Estimates, from a fitted model

# ML-estimated ΔH_f [eV/atom]; ML-estimated polycrystalline Young's modulus [GPa]; ML-estimated highest optical phonon frequency [cm⁻¹]
EuTlCl₅ is -1.8 21.7 310
PdAl₂O₄ is -2.6 254 789
Ba2Nb2O7 is -3.2 138 857
Mn₃Fe is -0.05 187 288
Ti₃S₂ is -1.3 188 401
AlSn4 (Ccce) is -0.05 51 194
NbCo₃B₂ is -0.45 409 650
NiNa₄ is 0.10 11.0 225
SrMgSnS₄ is -1.4 52 395
TiCd₃ is -0.05 88 201
F₆K₂Sn is -3.0 34.3 576
Al2GeO5 (Pnnm) is -2.9 226 998
SrCuB₂O₅ is -2.5 84 1484
Li₁₃.₁₃₆Hf₃.₂₈₄Si₄ is -0.32 80 463
YNb2AlFe2 is -0.23 160 353
GaO is -2.0 102 635